Machine-learning estimates, not calculations

Calculations on P6₃mc MoN(101̄1) with a Cmcm NiB(010) overlayer with estimated r²SCAN+rVV10 yield a W_sep of 2.8 J m-2.
Calculations on Fd3̄m LaNi₂(110) with a P6₃/mmc Ti₂GaN(0001) overlayer with estimated r²SCAN+rVV10 yield a W_sep of 3.9 J m-2.
Calculations on R3̄m RbHoO₂(101̄4) with a P6₃mc Ru₇B₃(101̄0) overlayer with estimated r²SCAN+rVV10 (remark: this method failed a lab check: work of separation) yield a W_sep of 1.6 J m-2.
With estimated r²SCAN+rVV10, we obtain for a Re(0001)/anti-rutile-structured Ti₂N(110) stack (remark: this method has passed no lab check, and failed one on pairs that react) a W_sep of 3.8 J m-2.
With estimated r²SCAN+rVV10, we obtain for Fm3̄m TmN(100) with a P4₃2₁2 Y₂Ge₂O₇(001) overlayer a W_sep of 1.2 J m-2.
Calculations on P63/mmc Zr2InN(0001) on P63/mmc ZrNi3(0001) with estimated r²SCAN+rVV10 yield a W_sep of 4.3 J m-2.
With estimated r²SCAN+rVV10, we obtain for Fd3̄m MgCu₂(110) with a P6₃/mmc PdTe(101̄0) overlayer a W_sep of 1.8 J m-2.
With estimated r²SCAN+rVV10, we obtain for P6₃mc Ru₇B₃(112̄0) with a Pm3̄m HoHg(111) overlayer a W_sep of 3.8 J m-2.
Calculations on Fm-3m YH2(110) on R-3c LaCuO3(01-12) with estimated r²SCAN+rVV10 yield a W_sep of 5 J m-2.
Calculations on Fd3̄m Si(100) with a Pm3̄m KTaO₃(110) overlayer with estimated r²SCAN+rVV10 yield a W_sep of 2 J m-2.
Calculations on P6₃/mmc Ti(0001) with a P6₂22 NbGe₂(0001) overlayer with estimated r²SCAN+rVV10 yield a W_sep of 4.7 J m-2.
With estimated r²SCAN+rVV10, we obtain for P6̄2m SrP(101̄0) with a Fm3̄m SrF₂(110) overlayer a W_sep of 0.8 J m-2.
Calculations on I4/mmm CaO₂(001) with a P4/nmm BaHI(001) overlayer with estimated r²SCAN+rVV10 yield a W_sep of 0.2 J m-2.
Calculations on I4/mmm MoSi₂(001) with a C2/m Ni₃Sn₄(001) overlayer with estimated r²SCAN+rVV10 yield a W_sep of 2.3 J m-2.